Machine-learning estimates, not calculations

monoclinic hafnium dioxide, chromium interstitial paired with a strontium-on-hafnium substitution; ML-predicted HSE06 (remark: shallow levels aren't counted); transition level above valence band (+1/0) 2.69 eV
alpha-aluminium oxide, interstitial oxygen paired with a carbon-on-oxygen substitution; surrogate HSE06 (remark: shallow levels aren't counted); transition level above valence band (-1/-2) 5.37 eV
ZrO2 [P21/c], Lu migration by the interstitial mechanism, monoclinic, charge +3; surrogate r2SCAN; migration barrier 2.11 eV
4H-carborundum, vanadium-on-carbon substitution paired with a vanadium-on-carbon substitution; ML-HSE06; binding energy (positive if they attract) (vanadium_C(+1) + vanadium_C(+2) → vanadium_C–vanadium_C(+3)) -0.1 eV
β-trisilicon tetranitride [#176], potassium interstitial paired with a titanium-on-silicon substitution; ML-HSE06; binding energy (positive if they attract) (Ti_Si(-1) + K_i(+1) → Ti_Si–K_i(0)) 1.01 eV
β-Ga2O3 [C2/m], C on O's site next to La on Ga's site; surrogate HSE06 (remark: shallow levels aren't counted); transition level above valence band (0/-1) 3.75 eV
monoclinic HfZrO4 (hafnium zirconate) [#7], yttrium-on-zirconium substitution paired with a lutetium-on-hafnium substitution, alloy in an ordered configuration; ML-estimated HSE06; binding energy (positive if they attract) (between neutral defects) 0.72 eV
Ir (iridium), vacancy-mediated fluorine diffusion on the iridium sublattice; surrogate r2SCAN; migration barrier 1.48 eV
Ge (germanium), substitutional tellurium paired with substitutional tantalum; ML-HSE06 (remark: shallow levels aren't counted); transition level above valence band (+3/+2) 0.33 eV
C [Fd-3m], interstitial Cl next to interstitial H; surrogate HSE06 (remark: shallow levels aren't counted); transition level above valence band (+1/0) 1.5 eV
GaN (gallium(III) nitride), interstitial zirconium (Zr_i) diffusion, neutral charge state; ML-estimated r2SCAN; migration barrier 1.67 eV
Si (elemental silicon), iron interstitial paired with substitutional phosphorus; surrogate HSE06 (remark: shallow levels aren't counted); transition level above valence band (+1/0) 1.12 eV
CdTe (cadmium(II) telluride), tin-on-cadmium substitution paired with a hafnium-on-cadmium substitution; surrogate HSE06 (remark: shallow levels aren't counted); transition level above valence band (+4/+2) 0.29 eV
rutile titania [#136], vacancy-mediated phosphorus diffusion on the oxygen sublattice, 1+ charge state; estimated r2SCAN; migration barrier 1.72 eV
rutile stannic oxide, potassium interstitial paired with a scandium-on-tin substitution; ML-estimated HSE06; binding energy (positive if they attract) (Sc_Sn(0) + K_i(+1) → Sc_Sn–K_i(+1)) 0.38 eV
alpha-quartz SiO2 [P3221], K on Si's site next to interstitial Na; ML-estimated HSE06 (remark: shallow levels aren't counted); transition level above valence band (0/-1) 2.39 eV